Estimated by a model fitted to DFT

Crystal & System & Method & Result \\
\hline
baddeleyite-type HfO2 & pair made of vanadium in an interstitial position and lutetium at the hafnium position & ML-predicted HSE06 & binding energy Eb ((Lu_{Hf}-vanadium_{i}) (q = +2) formed from Lu_{Hf} (q = -1) + vanadium_{i} (q = +3), positive means attraction) 0.93 eV \\
3C-SiC & nearest-neighbor pair of an Al_Si substitution and substitutional aluminum on the silicon sublattice & ML-predicted HSE06 & defect-pair binding energy for Al_Si(-1) + Al_Si(0) → Al_Si–Al_Si(-1) 0.12 eV \\